A fitted model's guesses for real and hypothetical materials (not first-principles results):

At the ML-r2SCAN+rVV10 with HSE06 band edges level, Te vacancy in CsHoMgTe3 (Cmcm) (remark: further charges may be stable; 4f levels left out) shows a transition level above valence band (+1/0) of 1.36 eV.